Rough figures, taken from calculations and perturbed at random.

Within the approximate r2SCAN+rVV10 with HSE06 band edges approximation, the valence band offset ΔE_v (positive if lower in Mo0.5W0.5Te2) for Mo0.5W0.5Te2 on PtTe2 (remark: this method failed a lab check: barrier for holes) takes the value about 0.6 eV.
Note on Tl in place of Ge or Si at the interface of Ge on Si(001) (0.84×10¹⁴ per cm²): E_seg (from bulk Ge) with approximate DFT (r2SCAN) is about 0.13 eV.
In this work, the (-/2-) CTL below the CBM for a defect pair of F at the O position and a missing O atom in hexagonal La2O3 at the approximate hybrid DFT (HSE06) level is 0.23 eV.
The E_seg (from bulk Ge) obtained with approximate hybrid DFT (HSE06) for N in place of Ge or Si at the interface of Ge on Si(001) (1.69×10¹⁴ per cm²) (remark: another sort of site lies lower) is about -0.5 eV.
Method: approximate DFT (r2SCAN); property: ΔE vs. main interface site (Ga site, GaAs atomic layer 1); structure: boron substituted for aluminum or gallium at the interface between Al0.25Ga0.75As and the GaAs(001) substrate (sheet concentration of 1.56×10¹⁴ atoms/cm²); value: about 0.0 eV.
What does approximate hybrid DFT (HSE06) give for the metastable (-/2-) CTL below the CBM of Sr vacancy in tetragonal SrTiO3 (I4/mcm) (remark: sensitive to the host's soft mode; the perfect host can distort, which the reference lacks)? 2.91 eV.
At the approximate hybrid DFT (HSE06) level, the complex binding energy (positive = bound) for E_F = E_v + E_g/2 for a defect pair of Be at the Si position and a H interstitial in 4H-CSi is about 2.9 eV.
What does approximate hybrid DFT (HSE06) give for the interfacial segregation energy relative to bulk GaAs of S_As at the In0.25Ga0.75As/GaAs(001) interface (sheet concentration of 1.56×10¹⁴ atoms/cm²)? -0.1 eV.
In the approximate hybrid DFT (HSE06) description of a defect pair of B at the Si position and a missing N atom in sinoite (N2OSi2) (remark: B_Si–v_N can rearrange into a lower defect), the metastable (-/2-) CTL above the VBM is 5.6 eV.
Entry for 1L-α-In2Se3 (octahedral In down) in contact with 1T-TaSe2: approximate r2SCAN+rVV10 work per unit area to rigidly separate the interface = 0.80 J m⁻².
With exchange and correlation described by approximate r2SCAN+rVV10 with HSE06 band edges, the conduction band offset ΔE_c (positive if lower in WSTe) for HfS2 on WSTe (remark: unreliable, as it has next to no gap) is -1.27 eV.
The approximate DFT (r2SCAN) number for the upper bound on the 3D migration barrier of interstitial Hf (Hf_i) diffusion in O4SiZr (I41/amd, zircon-type, 2+ charge state) (remark: In r2SCAN a form with the displaced host atom further from the guest, or the host further rearranged, lies up to 0.1 eV below the lowest compact form) is about 2.54 eV.
For the valence band offset ΔE_v (positive if lower in Al0.25Ga0.75As0.6875P0.3125) for the junction between InxAl1−xP (x = 0.4375) and Al0.25Ga0.75As0.6875P0.3125 (substrate: In0.75Ga0.25P(001)), the approximate HSE06 + spin-orbit coupling value is about -0.7 eV.
For Ga substituting for Si in plane 4 (site 4, 4 Si neighbors) at the a-Ti0.50Si0.50/Si interface, sample 14, the ΔΦ_Bn at the approximate r2SCAN (VASP, relaxed) level of theory is about 0.5 eV.
